1. orthorhombic Na3AgO2(001) grown on cubic SrS(100): ML-r2SCAN+rVV10 with HSE06 band edges conduction offset (film less substrate) -0.72 eV
2. NiZn3 [Cmce]: ML-r²SCAN volume 12.8 Å³ per atom
3. Zr12BiPb2W [Pm-3m]: ML-r²SCAN cohesive energy with spin-orbit coupling 5.19 eV/atom
4. YNiBi2 [P4/nmm]: ML-r2SCAN+rVV10 rms Fermi velocity 5.64 ×10⁵ m/s